A fitted model's guesses for materials that may not exist

[ML-rev-vdW-DF2] Br3I (P1): formation energy from the elements = -0.03 eV atom⁻¹
[ML-r2SCAN meta-GGA] Co3C2 (Fddd): formation energy from the elements = 0.26 eV atom⁻¹